Crystal, Space group, System, Method, Remark, Defect formation energy at mid-gap [eV]
LaSiP3, P21/c, "La monovacancy (V_La), growth conditions giving the lowest defect formation energy", ML-r2SCAN with HSE06 band edges, further charges may be stable, 3.13
InGa7As8, F-43m, "As-on-Ga antisite defect (As_Ga), growth conditions giving the lowest defect formation energy", ML-r2SCAN with HSE06 band edges, further charges may be stable, 1.34